## indium antimonide/AlAs$_{0.875}$P$_{0.125}$ heterojunction, pseudomorphic on InAs(001)
ML-HSE06 with spin–orbit coupling results
remark: this method failed a lab check
conduction band offset of AlAs$_{0.875}$P$_{0.125}$ with respect to InSb: 0.0 eV